A fitted model's guesses for real and hypothetical materials (not calculations).

ML-r2SCAN+rVV10 with HSE06 band edges gives a chlorine dopant on a sulfur site in orthorhombic RbKS (Pnma) (remark: further charges may be stable) a (+1/0) thermodynamic transition level above the valence band edge of 3.32 eV.

ML-r2SCANh gives tetragonal AlTh₃N₅ (P4/ncc) (remark: without LO-TO splitting) an ω_max(Γ) of 809 cm^-1.

ML-r2SCAN+rVV10 gives triclinic B₁₃H₁₅AtN₂O₄ (P1̄) an enthalpy of formation of -0.46 eV/atom.

ML-r2SCAN meta-GGA gives monoclinic Zn₃In₂N₄ (Pm) a mean linear CTE at 300 K of 7.5 ×10⁻⁶ K⁻¹.

ML-r2SCAN meta-GGA gives the (01-1) surface of Na3Al4Zn2Cd4P11 (P-1) a specific surface energy of 0.65 J/m^2.

ML-r2SCAN meta-GGA predicts that Ca in Pd at 800 K has a grain boundary segregation free energy of -0.51 eV.

ML-r2SCAN meta-GGA gives trigonal Zr₁₂Co₄As₁₃ (P3̄m1) a predicted band gap of 0.00 eV.

ML-r2SCAN meta-GGA gives amorphous SiO₂/HfO₂ with a mixed-oxide dipole layer (75% Ac, 25% Al) (remark: a learned potential made the glass; this method failed a lab check; the HfO2 is largely crystalline) a Vth shift of -0.480 V.

ML-r2SCAN meta-GGA predicts that Ba2BrO6 (P4/mnc) has an enthalpy of formation of -1.36 eV/atom.

ML-r2SCAN with HSE06's shift predicts that amorphous Si75Ta19B6 oxide (remark: a learned potential made the glass; this method failed a lab check) has a predicted Tauc gap of 5.56 eV.

ML-r2SCAN meta-GGA predicts that rhombohedral LiTaF₆ (lithium hexafluorotantalate) (R3̄) has an ε∞ (r2SCAN) of 2.12.

ML-r2SCAN meta-GGA gives C15 YRh₂ a resistivity ρ at 300 K of 27.2 μΩ cm.